In(N3)2 (space group P2_1/c, monoclinic), neutral N monovacancy, μ_N at the N-rich limit | ML-r²SCAN+rVV10 | defect formation energy 0.15 eV
C12H18NiO4 (space group P-1, triclinic) | ML-r²SCAN+rVV10 | G-modulus 7.3 GPa
B3GeCN (space group P2, monoclinic) | ML-DFT-r2SCAN | ΔH_f -0.41 eV atom⁻¹
ZrTi2V6W15 (space group C2/m) | ML-DFT-r2SCAN | K_0 255 GPa
BaYSbO4 (space group P2_12_12_1, orthorhombic) | ML-DFT-r2SCAN | static k value 17.1
Cs2BaHf2O6 (space group I4/mmm, tetragonal), neutral Cs monovacancy, μ_Cs at the Cs-rich limit | ML-DFT-r2SCAN | defect formation energy 4.06 eV
non-crystalline Si0.64Ta0.28Ti0.08O2.14 | ML-DFT-HSE06 (remark: a learned potential made the glass) | estimated bandgap energy with band tails included 5.04 eV
non-crystalline Sn0.63Ti0.22Ga0.15O1.925 | ML-r²SCAN+rVV10 (remark: a learned potential made the glass) | volumetric mass density 5.91 g/cm^3
Au5AlPb2 (space group I4/mcm, tetragonal) | ML-DFT-r2SCAN | estimated energy band gap 0.00 eV
amorphous Ti57B43 oxide | ML-r²SCAN+rVV10 (remark: a learned potential made the glass) | energy of formation from the elements -2.96 eV atom⁻¹
Na8Sr4MnSi3O16 (space group I-4, tetragonal) | ML-r²SCAN+U | hole effective mass 16.8 m₀
Mg3CdTe4 (space group P-4m2), Al on Mg's site, in the growth that favours it most | ML-r²SCAN+rVV10 with HSE06 band edges (remark: further charges may be stable) | formation energy (E_F = E_g/2) 0.02 eV
Y2MgIrO6 (space group I4mm) | ML-DFT-r2SCAN | direction-averaged coefficient of linear thermal expansion (CLTE) at room temperature 7.3 ppm/K
(116)-oriented Cs3Mg2H7 surface (space group I4/mmm, tetragonal), from the bulk band edges | ML-DFT-HSE06 | VBM depth below vacuum 4.47 eV
Ti4AlC3 (space group P6_3/mmc, hexagonal) | ML-DFT-r2SCAN | electron-phonon resistivity at 300 K 19.3 μΩ·cm
Sc7Be6 (space group R-3m), (10-11) surface | ML-DFT-r2SCAN | WF 3.20 eV
Ca2Lu2TiPt3O13 (space group C2, monoclinic), T = 300 K | ML-DFT-r2SCAN | k_L (no isotope scattering) 5.4 W/(m K)
(011)-oriented KDyCdTe3 surface (space group Cmcm, orthorhombic), from the bulk band edges | ML-r²SCAN+rVV10 (remark: 4f levels left out) | VBM depth below vacuum 5.08 eV
C14H12O5 (space group P-1), neutral H vacancy, H-rich | ML-DFT-r2SCAN | defect formation energy 1.92 eV
(111)-oriented PbLu2Se4 surface (space group Fd-3m, cubic) | ML-RPBE | RPBE adsorption energy of H 0.73 eV
Ba3SrZn2W2O12 (space group R3m), Al on Zn's site, in the growth that favours it most | ML-r²SCAN with HSE06 band edges (remark: further charges may be stable) | formation energy (E_F = E_g/2) -0.99 eV
hexagonal Y5Ge3(0001) deposited on orthorhombic CuSbS2(001) | ML-r²SCAN+rVV10 (remark: this method failed a lab check) | W_sep 3.10 J m⁻²
Au(111) bonded to YTaO4(010) | ML-r²SCAN+rVV10 (remark: this method failed a lab check) | W_sep 0.51 J m⁻²
single-layer ZrS3 contacted by CuZn(110) | ML-r²SCAN+rVV10 | ideal work of separation (unrelaxed) 0.69 J m⁻²
non-crystalline Ta0.41Al0.21Si0.2Hf0.18O2.1 | ML-r²SCAN+rVV10 (remark: a learned potential made the glass) | energy of formation from the elements -3.14 eV atom⁻¹
Cu3Bi on SiO2 | ML-DFT-r2SCAN (remark: a learned potential made the glass; this method failed a lab check) | EWF 4.12 eV
interface of Ga0.0625In0.9375P with Ge0.21875Si0.78125, (110) orientation, at the in-plane lattice constant of Si0.25Ge0.75 | ML-HSE06+SOC (remark: this method failed a lab check) | conduction band step from In0.9375Ga0.0625P to Si0.78125Ge0.21875 -0.12 eV
CuPd(110) bonded to AlN(11−20) | ML-r²SCAN+rVV10 with HSE06 band edges | n-type barrier height 3.30 eV
non-crystalline Y0.84Li0.16OxNy (N/(N+O) = 0.21) | ML-r²SCAN+rVV10 (remark: a learned potential made the glass) | Young modulus 101 GPa
(112)-oriented Li3In7P8 surface (space group I-4m2, tetragonal), from the bulk band edges | ML-DFT-HSE06 | VBM depth below vacuum 5.21 eV
non-crystalline Ti0.45W0.43Y0.12O2.37 | ML-r²SCAN+rVV10 (remark: a learned potential made the glass) | Young modulus 64 GPa
interface of InAs with Al0.6875Ga0.3125As0.3125Sb0.6875, (110) orientation, at the in-plane lattice constant of In0.75Al0.25As | ML-HSE06+SOC (remark: this method failed a lab check) | conduction band step from InAs to Al0.6875Ga0.3125As0.3125Sb0.6875 1.18 eV